Estimated by a model fitted to DFT

cubic K2PdCl6(111) with a hexagonal CaAgP(0001) overlayer
functional: surrogate r²SCAN+rVV10
work of separation: 1.5 J/m²

V(110) on Mo2B(101) (CuAl2 structure)
functional: surrogate r²SCAN+rVV10
remark: this method has passed no lab check, and failed one on pairs that react
work of separation: 5.2 J/m²

cubic Ge(110) with a spinel Co3O4(110) overlayer
functional: surrogate r²SCAN+rVV10
work of separation: 2.1 J/m²

Fm-3m NaBr(110) on Fd-3m ZnRh2O4(100)
functional: surrogate r²SCAN+rVV10
work of separation: 0.9 J/m²

orthorhombic TiSi(110) with a hexagonal LaGa2(10-12) overlayer
functional: surrogate r²SCAN+rVV10
work of separation: 2.2 J/m²

Pm-3m TbZn(100) on Imm2 Cu2GeTe3(010)
functional: surrogate r²SCAN+rVV10
work of separation: 2.3 J/m²

orthorhombic CoB(110) with a cubic LaPt2(100) overlayer
functional: surrogate r²SCAN+rVV10
work of separation: 3.1 J/m²

monoclinic Ba3P14(010) with a CrB-type NiB(111) overlayer
functional: surrogate r²SCAN+rVV10
remark: this method failed a lab check: work of separation
work of separation: 0.9 J/m²

tetragonal SrGa4(103) with a fcc Ag(110) overlayer
functional: surrogate r²SCAN+rVV10
work of separation: 1.7 J/m²

CoAl(110) on CeO2(111) (fluorite structure)
functional: surrogate r²SCAN+rVV10
remark: this method failed a lab check: a work of adhesion's change between two substrates
work of separation: 1.9 J/m²

Pm-3m MgPd(110) on Fm-3m Cu(111)
functional: surrogate r²SCAN+rVV10
work of separation: 2.9 J/m²

Be(0001) deposited on rutile-type GeO2(100)
functional: surrogate r²SCAN+rVV10
remark: this method failed a lab check: a work of adhesion's change between two substrates
work of separation: 1 J/m²